ML estimates (not first-principles results)

IrGaAsO6 (P-31c) was studied in ML-DFT (r2SCAN), where its maximum integrated spin magnetization within an atomic sphere equals 0.40 μB.
Within ML-DFT (r2SCAN), HfRa2O4 (I4/mmm) is found to have a predicted derivative of the band gap with respect to ln V of -0.29 eV.
Within ML-DFT (r2SCAN), GaMoCo2 (P4/mmm) is found to have a lowest bare plasma energy over all polarisations of 3.99 eV.
Within ML-r2SCAN shifted to the HSE06 gap, Cd2Rb2CsF7 (I4/mmm) is found to have a static electronic birefringence of 0.0017.
MnCoB2O5 (P-1) (300 K) was studied in ML-r2SCAN+U, where its lattice thermal diffusivity equals 1.78 mm²/s.
Sc2Sb2Zn15 (R-3m) was studied in ML-DFT (r2SCAN), where its real dielectric function ε1(633 nm) equals -0.8.
Within ML-DFT (r2SCAN), SnPdHo (Pbca) is found to have a vibrational Helmholtz energy A_vib at 600 K of -215 meV per atom.
Within ML-DFT (r2SCAN), Hf2Pb2CuPd2NiBa2 (Pm) is found to have a ρ of 9.4 g/cm3.
Within ML-DFT (r2SCAN), Pt2Ru3W (P4/mmm) is found to have a longitudinal sound velocity of 5.49 km/s.
Pd3Pt4Sr2P (P-4m2) was studied in ML-DFT (r2SCAN), where its interband contribution to ε2 at 1.5 eV equals 23.9.
CaHCl3 (Pna21) was studied in ML-r2SCAN+rVV10 shifted to the HSE06 gap, where its real part of the complex refractive index at 589 nm equals 1.70.
NbAlO4 (C2/m) was studied in ML-DFT (r2SCAN), where its predicted band gap in the presence of spin-orbit coupling equals 3.94 eV.
B2S3 (C2) was studied in ML-r2SCAN+rVV10 shifted to the HSE06 gap, where its long-wavelength index of refraction equals 2.39.
Sn4FeZn2 (R-3m) was studied in ML-DFT (r2SCAN), where its small-sphere absorption in water over the 400–700 nm range equals 9.8 μm²/μm³.
Ta2WCr3 (Cmmm) was studied in ML-DFT (r2SCAN), where its spin polarization at the Fermi level equals -47 %.
Within ML-r2SCAN+rVV10 shifted to the HSE06 gap, Zr4RuO4I2 (C2/c) is found to have an Abbe number Vd of 7.9.
Within ML-DFT (r2SCAN), Co2Sc3Ge3 (P-62m) is found to have a lateral contraction ratio ν of 0.241.
Within ML-r2SCAN shifted to the HSE06 gap+SOC, Ir2VScSb2 (Pmn2_1) is found to have a direct optical absorption coefficient α at λ = 589 nm of 26.5 per μm.
Within ML-hybrid DFT (HSE06), Ca2TiO4 (C2) is found to have a predicted minimum vertical band gap in the presence of SOC of 4.88 eV.
Within ML-r2SCAN shifted to the HSE06 gap, NpScBa2O6 (Fm-3m) is found to have a lowest photon energy with direct absorption coefficient α_dir ≥ 1 μm⁻¹ of 3.43 eV.
AmYBa2O6 (Fm-3m) was studied in ML-hybrid DFT (HSE06), where its predicted band gap in the presence of spin-orbit coupling equals 3.19 eV.
Within ML-r2SCAN shifted to the HSE06 gap, Gd2NCl3 (Ibam) is found to have a predicted onset–gap separation (E_onset − E_gap) of 0.145 eV.
Within ML-DFT (r2SCAN), Cu2In3Nb2Si2Ge4 (P4/nmm) is found to have a DOS at EF of 0.291 per eV per atom.
V7AlSb2P2 (I4/mmm) was studied in ML-DFT (r2SCAN), where its ρ equals 5.87 g/cm3.